Task: estimate the ML-r2SCAN result for MoPt [#65].
Answer: shear modulus of elasticity 142 GPa

Task: estimate the ML-r2SCAN+rVV10 result for PbCa(ScO₃)₂ [#148].
Answer: shear modulus of elasticity 60 GPa

Q: What does ML-r2SCAN give for Y₂Pt₆In₃ [#189]?
A: The shear modulus of elasticity is 32.5 GPa.

Q: What does ML-r2SCAN+rVV10 give for Mg2Ti2O5Cl2 [I4/mmm]?
A: The shear modulus of elasticity is 41.1 GPa.

Q: What does ML-r2SCAN give for Mg5Li2P4 [I-42m]?
A: The shear modulus of elasticity is 38.9 GPa.

Q: What does ML-r2SCAN give for FeMg9Sr2 [P4/mmm]?
A: The shear modulus of elasticity is 17.4 GPa.

Q: What does ML-r2SCAN give for CaRhIn2 [Cmcm]?
A: The shear modulus of elasticity is 28.9 GPa.

Task: estimate the ML-r2SCAN result for TlNb₃O₉ [#15].
Answer: shear modulus of elasticity 41.0 GPa

Task: estimate the ML-r2SCAN result for Zr₄TiZn₃ [#140].
Answer: shear modulus of elasticity 42.8 GPa

Task: estimate the ML-r2SCAN result for Zn₄Rh₃Cu [#166].
Answer: shear modulus of elasticity 70 GPa

Q: What does ML-r2SCAN give for Sr₂Ge₄TeO₁₂ [#125]?
A: The shear modulus of elasticity is 48.7 GPa.

Q: What does ML-r2SCAN give for Y₃MgPt₂AuIn₂ [#38]?
A: The shear modulus of elasticity is 35.6 GPa.